Surrogate-model predictions:

Within ML-r²SCAN+rVV10 with HSE06 band edges, monolayer MoS2 on TiS2 (remark: this method failed a lab check) is found to have an electron barrier of 1.61 eV. Within ML-r²SCAN with HSE06 band edges, the interface between ScB₂ and ZnO(0001̄) (remark: this method failed a lab check) is found to have an electron barrier of -0.11 eV. Al3Sc(111) on LaGaO3(100) (orthorhombic perovskite structure) was studied in ML-r²SCAN+rVV10 (remark: this method failed a lab check), where its work of separation equals 1.69 J/m². MgAl₂Zn₂RhF₁₅ (P1̄, #2) was studied in ML-r2SCAN meta-GGA, where its static dielectric constant equals 5.51.